Estimates from a network trained on simulations (not first-principles results).

Formula & Symmetry & Theory & Result \\
\hline
B4Cr3O12Pr & No. 155 & ML-HSE06 & high-frequency dielectric constant 3.75 \\
BiAlO3 & R3c & ML-r2SCANh & high-frequency dielectric constant 5.23 \\
Ba2GaLuSe5 & No. 36 & ML-r2SCAN and r2SCAN+rVV10 & high-frequency dielectric constant 6.02 \\
HfSc2Ge2SO8 & P21 & ML-HSE06 & high-frequency dielectric constant 3.99 \\
CsNaNdNbO5 & P4/nmm & ML-r²SCAN & high-frequency dielectric constant 3.48 \\
K6ZnO4 & P63mc & ML-r²SCAN & high-frequency dielectric constant 3.07 \\
Ba24Bi15O64V & No. 160 & ML-r2SCAN+U and HSE06 & high-frequency dielectric constant 3.80 \\
GdN2OSb & No. 69 & ML-HSE06 & high-frequency dielectric constant 6.46 \\
Cl4FHNaPSn & No. 62 & ML-HSE06 & high-frequency dielectric constant 3.05 \\
Ba3InTe2S2Cl & P21/c & ML-HSE06 & high-frequency dielectric constant 5.16 \\
AlGaS4Zn & No. 82 & ML-HSE06 & high-frequency dielectric constant 4.91 \\
Cu3NiO6 & No. 1 & ML-r2SCAN+U & high-frequency dielectric constant 15.1 \\
BaO5ScTa & No. 15 & ML-HSE06 & high-frequency dielectric constant 3.80 \\
O7Rb2Te2 & No. 38 & ML-r2SCAN+U & high-frequency dielectric constant 3.40 \\
Co2ErInO6 & No. 151 & ML-r²SCAN & r2SCAN electronic dielectric constant 6.24 \\
AuLaO5Pb2 & No. 11 & ML-r²SCAN & r2SCAN electronic dielectric constant 5.57 \\
CaInO2Cl & C2/m & ML-r²SCAN & r2SCAN electronic dielectric constant 3.27 \\
AcLaO2Te & No. 156 & ML-r²SCAN & high-frequency dielectric constant 5.70 \\
CuLaRuS4 & No. 4 & ML-r²SCAN & r2SCAN electronic dielectric constant 12.6 \\
stannous pyrophosphate & No. 12 & ML-HSE06 & high-frequency dielectric constant 3.41 \\
In4Sc2Se10Zn & No. 157 & ML-r2SCAN and r2SCAN+rVV10 & high-frequency dielectric constant 7.68 \\
BaSrMn2F8 & Cmc21 & ML-HSE06 & high-frequency dielectric constant 2.23 \\
CaCu3O8SeTm & No. 14 & ML-r2SCAN+U & high-frequency dielectric constant 5.35 \\
Bi4GeSe7 & No. 164 & ML-r²SCAN & r2SCAN electronic dielectric constant 18.1 \\